These calculated values have been blurred a little, so none is exact

We ran approximate HSE06 hybrid DFT on the C_O defect in α-quartz silica and found that its transition level below conduction band (+2/0) is 5.4 eV. When the O_N-Vac_Si associate in β-silicon nitride is calculated with approximate HSE06 hybrid DFT (remark: O_N–v_Si can rearrange into a lower defect; v_Si(-4) may not be converged; v_Si can rearrange into a lower defect), the binding energy (positive if they attract) (O_N(+1) + v_Si(-4) → O_N–v_Si(-3)) is 4.78 eV. When C on Si's site next to Ga on Si's site in 4H-SiC (space group P63mc) is calculated with approximate HSE06 hybrid DFT, the binding energy (positive if they attract) (C_Si(0) + Ga_Si(-1) → C_Si–Ga_Si(-1)) is -0.07 eV. When the S_C-Sn_C associate in carbon (space group Fd-3m) is calculated with approximate HSE06 hybrid DFT (remark: S_C–Sn_C(-1) has rearranged away from the named sites; the host may rearrange around S_C–Sn_C(-1); S_C–Sn_C(-1) may not be converged), the binding energy (positive if they attract) (S_C(-1) + Sn_C(0) → S_C–Sn_C(-1)) is 1.6 eV.